Estimates, from a fitted model

Columns: ML-estimated fundamental band gap [eV]; ML-estimated volume per atom [Å³]; ML-estimated Debye temperature [kelvins]
SnNb₀.₅As₁.₅O₆ is 3.37 14.20 340
SrTi₀.₄C₀.₆N₂ is 2.33 14.82 360
Ba₂CoS₂Se is 1.39 27.2 230
Li₂Mg₀.₉₅Al₀.₀₅Sn is 0.66 19.04 340
In₀.₁₂Ga₀.₇As₀.₈₈P₀.₃ is 1.23 22.3 300
Cs2VCuS4 is 1.80 29.3 180
NaAs3F10 is 5.85 15.46 220
Hg₃PtS₄ is 1.40 22.5 160
Tl₄CdO₆ is 1.68 15.06 230
RbDyZnS₃ is 3.27 25.4 240
MnBiSbTe3.8S0.2 is 0.18 30.5 160
BeAgAs is 0.65 15.49 290
GaBi₀.₀₂As₀.₉₈ is 1.22 22.8 330
Ba₂Nb₂O₇ is 3.80 14.53 370
Mg₀.₀₄Zn₀.₉₆Cu₂SnS₄ is 1.50 20.1 310
Ba₂Te₆As₂P is 0.98 33.8 160